amorphous 31.6La$_2$O$_3$·52.9HfO$_2$·15.4Nb$_2$O$_5$; ML-r2SCAN+rVV10 (remark: a learned potential made the glass); ΔE$_f$: -3.58 eV/atom